amorphous cobalt-tungsten-boron (55 at.% Co, 12 at.% W and 33 at.% B) by ML-r²SCAN (remark: a learned potential made the glass) → energy of formation from the elements 0.01 eV per atom